Machine-learning estimates, not calculations

Crystal & Method & Remark & W$_{sep}$ [J/m^2] \\
\hline
RuAs$_{2}$(001) covered by BP(111)B & estimated r2SCAN+rVV10 & - & 2.4 \\
P21/c MoO2(010) on Pna21 MgSiN2(010) & estimated r2SCAN+rVV10 & this method failed a lab check: work of separation & 1.93 \\
MgPd(110) covered by TaB(111) & estimated r2SCAN+rVV10 & - & 3.14 \\
Hf(0001) covered by WSi$_{2}$(101) & estimated r2SCAN+rVV10 & - & 4.48 \\
NbSi$_{2}$(0001) covered by ZrSi(111) & estimated r2SCAN+rVV10 & - & 3.15 \\
BaCu$_{2}$Se$_{2}$(101) covered by SmRh(111) & estimated r2SCAN+rVV10 & this method failed a lab check: work of separation & 2.15 \\
TiN(100) covered by MnBi(10$\bar{1}$0) & estimated r2SCAN+rVV10 & - & 0.75 \\
Pm-3m LaMg(100) on I41/amd BaCu2O2(001) & estimated r2SCAN+rVV10 & this method failed a lab check: work of separation & 2.53 \\
Ni(001)/TaN-terminated Ta$_{2}$N($\bar{1}$2$\bar{1}$1) & estimated r2SCAN+rVV10 & this method has passed no lab check, and failed one on pairs that react & 4.78 \\
LaSn$_{3}$(110) covered by TbZn(110) & estimated r2SCAN+rVV10 & - & 1.97 \\
Pm-3m LuMg(100) on F-43m GaAs(100) & estimated r2SCAN+rVV10 & this method failed a lab check: work of separation & 3.38 \\
P6/mmm MgB2(0001) on P6/mmm ThIr5(0001) & estimated r2SCAN+rVV10 & - & 5.86 \\
Sr$_{2}$Si(010) covered by MnPt(101) & estimated r2SCAN+rVV10 & this method failed a lab check: work of separation & 2.11 \\
Si(111) covered by Nb$_{5}$N$_{6}$(0001) & estimated r2SCAN+rVV10 & this method failed a lab check: work of separation & 2.52 \\
TmAu(110) covered by Mo$_{3}$Si(100) & estimated r2SCAN+rVV10 & - & 3.05 \\
Ni(001) on SiC(10−10) (4H structure) & estimated r2SCAN+rVV10 & this method failed its lab check & 3.84 \\
Pm-3m NbIr3(100) on P-3m1 AgScSe2(10-10) & estimated r2SCAN+rVV10 & this method failed a lab check: work of separation & 2.59 \\
ScPt(111) covered by Th(111) & estimated r2SCAN+rVV10 & - & 2.97 \\
Na$_{2}$PtO$_{2}$(010) covered by IrO$_{2}$(110) & estimated r2SCAN+rVV10 & this method failed a lab check: work of separation & 1.63 \\
W(110) on PdCoO2(01−11) (delafossite structure) & estimated r2SCAN+rVV10 & this method has passed no lab check, and failed one on pairs that react & 3.7 \\
Fm-3m Ac(111) on F-43m InP(111)B & estimated r2SCAN+rVV10 & this method failed a lab check: work of separation & 2.42 \\
ZnGa$_{2}$O$_{4}$(100) covered by SmRh(110) & estimated r2SCAN+rVV10 & this method failed a lab check: work of separation & 3.05 \\
Fm-3m CaS(100) on Fdd2 Au2O3(110) & estimated r2SCAN+rVV10 & - & 2.53 \\
Pd(111)/Bi$_{2}$O$_{3}$($\bar{1}$01) & estimated r2SCAN+rVV10 & this method failed a lab check: a work of adhesion's change between two substrates & 1.2 \\